# Output of a DFT surrogate for materials that may not exist (not first-principles results)

With ML-r²SCAN, we obtain for CaRh5P2 [Cmmm] an estimated band gap E<sub>g</sub> of 0.00 eV.